Task: estimate the ML-r²SCAN+rVV10 result for monolayer ZrNCl in contact with CoSi2(110).
Answer: work of adhesion W_adh for rigid separation 0.26 J m-2

Q: What does ML-r²SCAN+rVV10 give for monolayer PtSe2 in contact with As(01-12)?
A: The work of adhesion W_adh for rigid separation is 0.37 J m-2.

Task: estimate the ML-r²SCAN+rVV10 result for monolayer GaS on Mo(110).
Answer: work of adhesion W_adh for rigid separation 1.44 J m-2

Task: estimate the ML-r²SCAN+rVV10 result for monolayer InSe in contact with Cu(110).
Answer: work of adhesion W_adh for rigid separation 0.86 J m-2

Task: estimate the ML-r²SCAN+rVV10 result for monolayer MoSSe (Se side down) in contact with Cd(10-10).
Answer: work of adhesion W_adh for rigid separation 0.43 J m-2

Q: What does ML-r²SCAN+rVV10 give for monolayer WS2 on NbS2?
A: The work of adhesion W_adh for rigid separation is 0.32 J m-2.

Task: estimate the ML-r²SCAN+rVV10 result for monolayer ZrS3 in contact with TiN(100).
Answer: work of adhesion W_adh for rigid separation 1.31 J m-2

Task: estimate the ML-r²SCAN+rVV10 result for monolayer α-In2Se3 (tetrahedral In down) on In(101).
Answer: work of adhesion W_adh for rigid separation 0.32 J m-2

Q: What does ML-r²SCAN+rVV10 give for monolayer PdSe2 in contact with Cu3Au(111)?
A: The work of adhesion W_adh for rigid separation is 1.46 J m-2.

Q: What does ML-r²SCAN+rVV10 give for monolayer WS2 in contact with NiTe2?
A: The work of adhesion W_adh for rigid separation is 0.29 J m-2.

Task: estimate the ML-r²SCAN+rVV10 result for monolayer PtS2 in contact with Cd(0001).
Answer: work of adhesion W_adh for rigid separation 0.58 J m-2

Task: estimate the ML-r²SCAN+rVV10 result for monolayer BiOCl on CoSi2(111).
Answer: work of adhesion W_adh for rigid separation 0.26 J m-2

Task: estimate the ML-r²SCAN+rVV10 result for monolayer GaS in contact with AuIn2(111).
Answer: work of adhesion W_adh for rigid separation 0.28 J m-2

Q: What does ML-r²SCAN+rVV10 give for monolayer phosphorene on IrO2(110)?
A: The work of adhesion W_adh for rigid separation is 2.65 J m-2.

Task: estimate the ML-r²SCAN+rVV10 result for monolayer SnO in contact with Co(10-10).
Answer: work of adhesion W_adh for rigid separation 1.62 J m-2

Q: What does ML-r²SCAN+rVV10 give for monolayer BiOI in contact with Nb2CS2?
A: The work of adhesion W_adh for rigid separation is 0.26 J m-2.

Q: What does ML-r²SCAN+rVV10 give for monolayer PtTe2 in contact with Ru(11-20)?
A: The work of adhesion W_adh for rigid separation is 3.17 J m-2.

Task: estimate the ML-r²SCAN+rVV10 result for monolayer HfSe2 in contact with Ir(100).
Answer: work of adhesion W_adh for rigid separation 1.54 J m-2

Task: estimate the ML-r²SCAN+rVV10 result for monolayer SnO in contact with NbS2.
Answer: work of adhesion W_adh for rigid separation 0.30 J m-2

Task: estimate the ML-r²SCAN+rVV10 result for monolayer PdSe2 in contact with Ti3C2Cl2.
Answer: work of adhesion W_adh for rigid separation 0.21 J m-2

Q: What does ML-r²SCAN+rVV10 give for monolayer GeS on In(001)?
A: The work of adhesion W_adh for rigid separation is 0.46 J m-2.

Q: What does ML-r²SCAN+rVV10 give for monolayer WSi2N4 in contact with NbC(100)?
A: The work of adhesion W_adh for rigid separation is 0.43 J m-2.

Q: What does ML-r²SCAN+rVV10 give for monolayer SnSe2 in contact with Ti3C2Cl2?
A: The work of adhesion W_adh for rigid separation is 0.23 J m-2.

Q: What does ML-r²SCAN+rVV10 give for monolayer SnS in contact with Zn(0001)?
A: The work of adhesion W_adh for rigid separation is 0.54 J m-2.

Q: What does ML-r²SCAN+rVV10 give for monolayer SnS in contact with CoSi2(111)?
A: The work of adhesion W_adh for rigid separation is 0.79 J m-2.

Q: What does ML-r²SCAN+rVV10 give for monolayer GeS in contact with TaS2?
A: The work of adhesion W_adh for rigid separation is 0.37 J m-2.

Q: What does ML-r²SCAN+rVV10 give for monolayer ZrSe2 in contact with Mg(10-10)?
A: The work of adhesion W_adh for rigid separation is 0.80 J m-2.

Task: estimate the ML-r²SCAN+rVV10 result for monolayer PdS2 in contact with W(111).
Answer: work of adhesion W_adh for rigid separation 5.79 J m-2

Q: What does ML-r²SCAN+rVV10 give for monolayer MoSSe (S side down) in contact with HfTe2?
A: The work of adhesion W_adh for rigid separation is 0.26 J m-2.

Task: estimate the ML-r²SCAN+rVV10 result for monolayer HfS2 in contact with Os(0001).
Answer: work of adhesion W_adh for rigid separation 1.40 J m-2

Task: estimate the ML-r²SCAN+rVV10 result for monolayer PtSe2 in contact with Sn(101).
Answer: work of adhesion W_adh for rigid separation 0.48 J m-2

Task: estimate the ML-r²SCAN+rVV10 result for monolayer MoTe2 in contact with Ag(100).
Answer: work of adhesion W_adh for rigid separation 0.79 J m-2